Surrogate-model predictions for possibly hypothetical materials

When orthorhombic IrPd₂Ga₂Ge (P2₁2₁2₁, No. 19) is calculated with ML-r2SCAN, the E_form is -0.50 eV/atom.
When Pb(111) on top of PtSn(10-11) is calculated with ML-r2SCAN+rVV10 (remark: this method failed a lab check), the ideal work of separation is 1.87 J/m².
We ran ML-r2SCAN on a neutral scandium monovacancy in orthorhombic Sc₅Ru₂Al₄ (Pbam, No. 55) (Sc-rich growth conditions) and found that its defect formation enthalpy ΔH_f is 2.28 eV.
We ran ML-r2SCAN with hybrid band edges on a-Ba₀.₈Si₀.₂O₁.₂ in contact with 4H-SiC (remark: a learned potential made the glass; this method failed a lab check) and found that its electron barrier height is 0.34 eV.
When triclinic SrCaCr(PO₄)₂ (P-1, No. 2) is calculated with ML-r2SCAN+U, the E_form is -2.94 eV/atom.
We ran ML-RPBE on the (100) surface of AgBiS2 (Fd-3m) and found that its carbon adsorption energy calculated with the RPBE functional is 4.52 eV.
When monoclinic V₂OCl₄ (P2, No. 3) is calculated with ML-r2SCAN+U, the E_form is -1.75 eV/atom.
We ran ML-r2SCAN, from the Fermi surface on AcPd2In2 (Fddd) and found that its average plasma frequency is 3.57 eV.
We ran ML-r2SCAN on crystalline ScZrC₂ in contact with a-HfO₂, with 2 O/nm² at the interface (remark: a learned potential made the glass; this method failed a lab check) and found that its effective work function is 3.43 eV.
When the (101) facet of tetragonal CsNbOBr₄ (P4/n, No. 85) is calculated with ML-r2SCAN, the VBM depth below vacuum is 6.96 eV.
When hexagonal TaMnNi₂Pt₄ (P6₃/mmc, No. 194) is calculated with ML-r2SCAN, the estimated energy band gap is 0.00 eV.
When the (010) facet of monoclinic Sr₂RuCl₈ (C2/m, No. 12) (from the bulk band edges) is calculated with ML-HSE06, the VBM depth below vacuum is 7.40 eV.
We ran ML-r2SCAN+rVV10 with HSE06 band edges on O vacancy in Ti2TeO6 (C2) (remark: further charges may be stable) and found that its donor level (0/+) above E_v is 2.63 eV.
When an amorphous SiO₂–HfO₂ dielectric stack incorporating a layer of Pa–W–O with cation fractions of 75% Pa and 25% W is calculated with ML-r2SCAN (remark: a learned potential made the glass; this method failed a lab check; the HfO2 is largely crystalline), the threshold voltage shift is -0.237 V.
We ran ML-r2SCAN on orthorhombic NaRh₂Au₂In₇ (Cmm2, No. 35) and found that its E_form is -0.34 eV/atom.
We ran ML-HSE06 on monoclinic Nb₂PtS₇ (C2/m, No. 12) and found that its estimated energy band gap is 0.04 eV.
When NaIn2Ga (Pnma) is calculated with ML-PBEsol with spin–orbit coupling, the intrinsic resistivity at 300 K is 48 micro-ohm cm.
We ran ML-r2SCAN+rVV10 on non-crystalline Mg-H-C (27 at.% H and 7 at.% C, balance Mg, mass density 1.875 g cm⁻³) (remark: a learned potential made the glass) and found that its energy of formation from the elements is -0.03 eV/atom.
When orthorhombic Ni₇Te₅ (Pmmm, No. 47) is calculated with ML-HSE06, the estimated energy band gap is 0.00 eV.
When Li2NiFeO4 (P2/m) is calculated with ML-r2SCAN+U, the plasma energy is 1.46 eV.
When non-crystalline Se-S (15 at.% S, balance Se) is calculated with ML-r2SCAN (remark: a learned potential made the glass), the zero-frequency dielectric constant is 7.50.
When the (20-21) facet of hexagonal Mn₅AlGaGe₅ (P-6, No. 174) is calculated with ML-r2SCAN, the work function φ is 4.38 eV.
When the (20-21) facet of hexagonal SrPt₃As₂ (P6/mmm, No. 191) is calculated with ML-r2SCAN, the γ_surf is 0.51 J/m².
When monoclinic K₂Li₄U₃O₆F₁₂ (Pc, No. 7) is calculated with ML-r2SCAN, the hole effective mass is 14.4 m₀.
When cubic ordered Mg₀.₇₅Zn₀.₂₅Te (P-43m, No. 215) is calculated with ML-r2SCAN0, the high-frequency dielectric constant is 5.24.
When the (110) surface of Na5AlO4 (P21/m) is calculated with an ML model of the study of adsorption in HSE06+D4 (starting from r2SCAN's structures), the adsorption energy ΔE_H calculated with HSE06+D4 is -0.18 eV.
When HgCd2Te2S (Cmc21) is calculated with ML-r2SCAN, the electronic contribution to the dielectric constant from r2SCAN is 8.2.
We ran ML-r2SCAN+rVV10 on non-crystalline Si₀.₂₉C₀.₅₄₈N₀.₁₆₁:H (38 at.% H, mass density 2.381 g cm⁻³) (remark: a learned potential made the glass) and found that its Young's modulus E is 176 GPa.
We ran ML-r2SCAN on trigonal RaRe₂O₈ (P31m, No. 157) and found that its hole effective mass is 8.1 m₀.
We ran ML-r2SCAN on the (21-31) facet of rhombohedral strontium tin oxide (R32, No. 155) and found that its VBM depth below vacuum is 5.51 eV.
We ran ML-r2SCAN on the (0001) facet of trigonal Li₃LaO₃ (P-31m, No. 162) and found that its VBM depth below vacuum is 4.33 eV.
We ran ML-r2SCAN+U on trigonal AgSrAlF₆ (P-31c, No. 163) (remark: without LO-TO splitting) and found that its highest Γ-point phonon frequency is 614 cm⁻¹.